Surrogate-model predictions

Interstitial iodine (I(i)) diffusion in bixbyite indium(III) oxide (q=+1) was studied in estimated r²SCAN, where its migration barrier equals 1.19 eV.
Diffusion of the Bi(C)-V(C) complex in diamond-cubic carbon (q=+1) was studied in ML-estimated r²SCAN, where its migration barrier equals 11.09 eV.
Pd migration by the interstitial mechanism in WSe2 [P63/mmc] (bulk 2H, charge 0) was studied in ML-predicted r²SCAN, where its migration barrier equals 1.07 eV.
Within ML-HSE06, interstitial chromium (Cr(i)) diffusion in β-gallium(III) oxide (q=+1) is found to have a migration barrier of 0.32 eV.
Within ML-estimated HSE06, interstitial chromium (Cr(i)) diffusion in monoclinic hafnia (q=+2) is found to have a migration barrier of 3 eV.
Within ML-estimated r²SCAN, interstitial beryllium (Be(i)) diffusion in gallium antimonide (GaSb) (q=+2) is found to have a migration barrier of 0.51 eV.
Interstitial tungsten (W(i)) diffusion in indium phosphide (InP) (q=+1) was studied in estimated r²SCAN, where its migration barrier equals 0.98 eV.
Diffusion of the Li(B)-V(B) complex in zinc-blende boron arsenide (q=+1) was studied in surrogate r²SCAN, where its migration barrier equals 3.02 eV.
Interstitial chromium (Cr(i)) diffusion in rhombohedral LAO (q=+3) was studied in ML-predicted HSE06, where its migration barrier equals 2.28 eV.
Within surrogate HSE06, interstitial silicon (Si(i)) diffusion in aluminum arsenide (AlAs) (q=0) is found to have a migration barrier of 0.94 eV.
Within surrogate r²SCAN, Nb migration by the vacancy mechanism in GaAs [F-43m] (zinc-blende, on Ga's site, paired with a vacancy of Ga, charge -1) is found to have a migration barrier of 2.03 eV.
Within ML-predicted HSE06, interstitial manganese (Mn(i)) diffusion in ordered ferroelectric Hf0.5Zr0.5O2 (q=+2) is found to have a migration barrier of 2.24 eV.
Diffusion of the P(O)-V(O) complex in bixbyite yttria (q=-1) was studied in surrogate HSE06, where its migration barrier equals 2.67 eV.
Interstitial manganese (Mn(i)) diffusion in corundum aluminum oxide (q=0) was studied in ML-predicted r²SCAN, where its migration barrier equals 2.25 eV.
Within ML-estimated r²SCAN, interstitial manganese (Mn(i)) diffusion in tetragonal tin monoxide (q=+2) is found to have a migration barrier of 0.64 eV.
Diffusion of the K(Si)-V(Si) complex in 4H-silicon carbide (q=+1) was studied in ML-estimated r²SCAN, where its migration barrier equals 4.82 eV.
P migration by the vacancy mechanism in AlN [P63mc] (wurtzite, on N's site, paired with a vacancy of N, charge -1) was studied in ML-r²SCAN, where its migration barrier equals 4.91 eV.
Interstitial cobalt (Co(i)) diffusion in rutile titanium dioxide (q=+1) was studied in ML-r²SCAN, where its migration barrier equals 0.72 eV.
Te migration by the interstitial mechanism in MgO [Fm-3m] (rock-salt, charge +2) was studied in ML-predicted r²SCAN, where its migration barrier equals 1.47 eV.
Interstitial sulfur (S(i)) diffusion in orthorhombic disilicon dinitride oxide (q=+2) was studied in ML-predicted r²SCAN, where its migration barrier equals 0.98 eV.
Sc migration by the interstitial mechanism in ZrSiO4 [I41/amd] (zircon-type, charge +1) was studied in ML-r²SCAN, where its migration barrier equals 0.23 eV.
Interstitial germanium (Ge(i)) diffusion in zinc-blende boron nitride (q=+1) was studied in surrogate r²SCAN, where its migration barrier equals 2.27 eV.
Within ML-predicted r²SCAN, interstitial bromine (Br(i)) diffusion in fluorite-type calcium fluoride (q=-1) is found to have a migration barrier of 0.76 eV.
Within ML-estimated r²SCAN, diffusion of the In(Nb)-V(Nb) complex in niobium (Nb) is found to have a migration barrier of 1.07 eV.
Diffusion of the Sr(Pt)-V(Pt) complex in platinum (Pt) was studied in ML-estimated r²SCAN, where its migration barrier equals 2.05 eV.
Within estimated r²SCAN, interstitial fluorine (F(i)) diffusion in bixbyite scandia (q=+1) is found to have a migration barrier of 2.16 eV.
Within ML-predicted r²SCAN, interstitial vanadium diffusion in α-quartz silica (q=+1) is found to have a migration barrier of 0.84 eV.
Within surrogate r²SCAN, Li migration by the interstitial mechanism in WS2 [P63/mmc] (bulk 2H, charge +1) is found to have a migration barrier of 0.52 eV.
Within ML-predicted HSE06, interstitial palladium (Pd(i)) diffusion in rutile germania (q=+3) is found to have a migration barrier of 1.23 eV.
Interstitial aluminum (Al(i)) diffusion in tetragonal STO (q=+3) was studied in surrogate r²SCAN, where its migration barrier equals 0.82 eV.
Within ML-r²SCAN, C migration by the interstitial mechanism in ZnTe [F-43m] (zinc-blende, charge -1) is found to have a migration barrier of 0.62 eV.
Diffusion of the K(Si)-V(Si) complex in fluorite-type nickel disilicide was studied in ML-estimated r²SCAN, where its migration barrier equals 1.95 eV.